Surrogate-model predictions

compound	symmetry	case	theory	remark	result
bixbyite In2O3	-	N on the O sublattice adjacent to a single Ca atom replacing In	surrogate HSE06	-	fixed-charge binding energy (q = +4) 2.26 eV
zinc-blende SiGe	-	complex of gallium at a germanium site and a Ni_Ge substitution, an ordered alloy	estimated HSE06	-	neutral-state association energy 0.39 eV
zinc-blende InP	-	P on the In site next to substitutional Zr on the In sublattice	estimated HSE06	shallow levels aren't counted	location of ε(+3/+1) above the valence band edge 0.62 eV
B4 ZnO	-	Ga on Zn's site next to Mg on Zn's site	ML-estimated HSE06	-	pair binding energy for a Fermi level at the conduction band's bottom -0.02 eV
SiC	P63mc	-2 state of Si-site O with an adjacent Si vacancy, 4H	estimated r2SCAN	-	migration energy 5.15 eV
diamond-cubic Ge	Fd-3m	aluminum replacing a germanium atom paired with a C_i interstitial	ML-predicted HSE06	-	binding energy when E_F lies at mid-gap 0.69 eV
zircon-type HfSiO4	-	complex of Se on the O site and a vacant O site	estimated HSE06	-	binding energy (positive if they attract) (Se_O(0) + v_O(0) → Se_O–v_O(0)) 0.77 eV
cuprite Cu2O	-	Al substituting for Cu and the Cl interstitial on neighbouring sites	ML-HSE06	-	association energy for Al_Cu(0) + Cl_i(-1) → Al_Cu–Cl_i(-1) 0.49 eV
zinc-blende GaP	F-43m	Si in place of one Ga atom next to an O_i interstitial	estimated HSE06	-	binding energy associated with Si_Ga(+1) + O_i(0) → Si_Ga–O_i(+1) 0.32 eV
β-Si3N4	-	Ge replacing a Si atom next to Nb substituting for Si	surrogate HSE06	shallow levels aren't counted	thermodynamic charge transition level (-1/-2) from the valence band 4.57 eV
anatase TiO2	I41/amd	1NN complex of Mg occupying one Ti site with Cl on the O sublattice	ML-HSE06	-	binding energy (positive if they attract) (Cl_O(+1) + Mg_Ti(0) → Cl_O–Mg_Ti(+1)) 1.16 eV
diamond	-	Zr interstitial carrying total charge +2	ML-HSE06	-	kinetic barrier to long-range diffusion 2.5 eV
α-Al2O3	-	extra, interstitial H atom next to a Ni_i interstitial	estimated HSE06	shallow levels aren't counted	+3/+2 charge-state transition energy above the VBM 2.45 eV
bixbyite Y2O3	-	single O interstitial adjacent to W occupying one Y site	surrogate HSE06	-	association energy for W_Y(0) + O_i(-2) → W_Y–O_i(-2) 0.36 eV
wurtzite GaN	P63mc	Re_Ga substitutional defect immediately neighbouring a single Cr interstitial	ML-HSE06	-	reaction energy gain for Re_Ga(-1) + Cr_i(0) → Re_Ga–Cr_i(-1) 1.57 eV
monoclinic HfO2	P21/c	vacancy of O next to interstitial vanadium (V, which isn't a vacancy)	estimated HSE06	-	pair binding energy (v_O[+1] + vanadium_i[0] → (v_O–vanadium_i)[+1], energy released on pairing) 1.4 eV
ZnTe	-	Br(i), q = -1, zinc-blende	ML-r2SCAN	-	rate-limiting migration barrier 0.94 eV
monoclinic ZrO2	-	C on O's site next to interstitial N	surrogate HSE06	-	complex binding energy for total charge +1 3.46 eV
rutile GeO2	-	first-neighbour pair formed by Ga at a site normally held by Ge and a single Ba atom replacing Ge	estimated HSE06	-	binding energy of the complex formed via Ba_Ge(+2) + Ga_Ge(-1) → Ba_Ge–Ga_Ge(+1) 1.12 eV
hexagonal La2O3	-	Fe occupying one La site immediately neighbouring substitutional Sn on the La site	ML-HSE06	-	neutral binding energy 1.79 eV
rutile SnO2	-	Ca_Sn-Ta_Sn complex	surrogate HSE06	-	complex binding energy with E_F at the valence band's top 0.18 eV
monoclinic Ga2O3	-	Sn_Ga-Cu_i pair	estimated HSE06	-	binding energy (positive if they attract) (Sn_Ga(+1) + Cu_i(+2) → Sn_Ga–Cu_i(+3)) -0.85 eV
sinoite (Si2N2O)	-	complex of substitutional Ca on the Si sublattice and a vacant O site	estimated HSE06	shallow levels aren't counted	ε(+1/0) referenced to the valence band edge 1 eV
diamond cubic Si	Fd-3m	1NN complex of a single Pd atom replacing Si with substitutional Pt on the Si site	ML-HSE06	-	binding energy of the complex formed via Pd_Si(+1) + Pt_Si(+1) → Pd_Si–Pt_Si(+2) 0.8 eV
ceria (CeO2)	Fm-3m	one Be atom in place of a host Ce atom as a nearest neighbour of the As_Ce substitutional defect	ML-estimated HSE06	-	binding energy associated with As_Ce(+1) + Be_Ce(-2) → As_Ce–Be_Ce(-1) 0.9 eV
zinc-blende CdTe	F-43m	complex of Be substituting for Cd and one S atom in place of a host Te atom at nearest-neighbour separation	ML-predicted HSE06	-	binding energy of the 0 complex -0.12 eV
α-quartz SiO2	-	nearest-neighbor pair of a Fe_i interstitial and a N_O substitution	ML-HSE06	shallow levels aren't counted	ε(+2/+1) − E_V 0.59 eV
WS2	-	As atom at an interstitial site, q = 0, bulk 2H	ML-r2SCAN	-	migration enthalpy 0.67 eV
zinc-blende ZnS	-	Ni_int in the +2 charge state	ML-predicted r2SCAN	-	migration barrier 0.72 eV
bulk hexagonal BN	-	Cl_N–V_N pair in the +1 charge state	estimated r2SCAN	-	hopping barrier for long-range diffusion 5.8 eV
fluorite CaF2	-	nearest-neighbour configuration of one Na atom in place of a host Ca atom and C on the Ca sublattice	estimated HSE06	shallow levels aren't counted	transition level above valence band (-3/-4) 8.35 eV
tetragonal SrTiO3	-	Ga on Ti's site next to Se on O's site	ML-estimated HSE06	shallow levels aren't counted	ε(+5/+3) referenced to the valence band edge 0.71 eV